Estimates, from a fitted model

Columns: ML-estimated unit-cell parameter c [nm]; ML-estimated shear modulus [GPa]
Bi1 Hf1 (space group #194): 0.835 44
Ca1.12Mg0.987Fe0.01Mn0.002C2O5.881 (space group #148): 1.774 46
Lu1 P1 Ti1 (space group #129): 0.895 61
Al1 H3 Rb1 (space group #194): 0.812 10
Nb0.19Ti0.81B2 (space group #191): 0.4488 250
Sc2 Zn1 (space group #194): 0.726 40
Au2 C1 Lu1 (space group #166): 1.418 43
In1 La1 (space group #194): 0.901 21
Fe0.1Ni0.9Br2 (space group R-3m): 2.178 11
F3 K3 Mo2 O6 (space group #194): 1.194 15
B1 Nb1 O7 Zn3 (space group #174): 0.628 44
Nb4.96Ta0.04Sb4 (space group I4/m): 0.3293 51
As4 Be3 Na2 Si1 (space group #139): 1.136 29
Ba1 Fe2 Ge2 (space group #139): 1.375 36
Ba17Tm15.9Er0.1Zn8Pt4O57 (space group #87): 0.569 59
Ba3Sb2Zn0.92Cd0.08O9 (space group #164): 1.224 49
Ag5 Cs1 O3 (space group #136): 0.664 12
Al0.33In0.67N (space group P63mc): 0.713 76
C2 Ca1 Fe2 (space group #127): 0.647 56
Cu2 O8 P2 Pd1 (space group #148): 1.029 30
Dy2GaSi2 (space group P4/mbm): 0.4250 55
EuFe2As1.5P0.5 (space group #139): 1.205 40
Cd1 H2 Mg3 O10 V2 (space group #166): 1.073 44
H6 Na3 O7 P1 (space group #146): 0.820 17